However they are worded, all statements below give machine-learned estimates of the named method's results, not calculations or measurements. Some random noise has been added.

We consider the Ir(001)/Nb2C(01-11) (anti-CdI2 structure) junction incorporating S at an areal density of 7.3 nm^-2 (remark: not checked against measurements), for which the ML-estimated r2SCAN work of separation (relaxed, with the impurity staying on whichever surface gives the lower energy) is 1.2 J/m2.
Going by ML-estimated r2SCAN+rVV10, the relaxed interfacial work of separation for the interface between RuAl(110) and Re-ended ReB2(0001) (rhenium diboride structure) containing P at an areal density of 5.9 nm^-2 (remark: this method has passed no lab check, and failed one on pairs that react) should be 3.0 J/m2.
Turning to a film of V(110) on orthorhombic perovskite-type LaInO3(100) with Cl at a coverage of 0.56 ML at the interface (remark: not checked against measurements), the ML-estimated r2SCAN relaxed film-substrate work of separation amounts to about 0.45 J/m2.
If you need the relaxed work of separation (cost per unit area of detaching the film, with the impurity on the more favourable face) for an overlayer of AgMg(110) on Mg-ended aluminium diboride-type MgB2(0001) with F at 1/4 monolayer coverage at the buried interface (remark: this method has passed no lab check, and failed one on pairs that react), ML-estimated r2SCAN+rVV10 gives 1.59 J/m2.
With exchange and correlation described by ML-estimated r2SCAN+rVV10, the relaxed separation energy per unit area for an overlayer of In(101) on LaGaO3(120) (orthorhombic perovskite structure) with 6.1e14 atoms/cm² of N at the buried interface (remark: this method failed a lab check: a work of adhesion's change between two substrates) is 1.2 J/m2.
The ML-estimated r2SCAN+rVV10 result for the interfacial work of separation of an interface holding 9.1e14 H atoms per square centimetre between CuZn(110) and wurtzite-type GaN(10-10) (remark: this method failed its lab check) is 1.0 J/m2.
Within the ML-estimated r2SCAN approximation, the separation energy per unit area (after relaxation, impurity kept on the side that minimizes the energy) for Au(111) on V-ended SrVO3(001) (cubic perovskite structure) with 4.6 O atoms per square nanometre where the two meet (remark: not checked against measurements) takes the value about 0.2 J/m².
Our ML-estimated r2SCAN estimate of the relaxed interfacial work of separation for TaB(111) (CrB structure) coated with RuAl(110), with Si at an areal density of 6.9 nm^-2 at the boundary (remark: not checked against measurements) is 2.95 J/m².
The relaxed adhesion energy (work per area to split the interface, minimized over which surface keeps the impurity) that ML-estimated r2SCAN assigns to the Ta(110)/fluorite-type SrF2(111) stack with an amount of C equivalent to 0.33 ML between the layers (remark: not checked against measurements) is 0.6 J/m2.
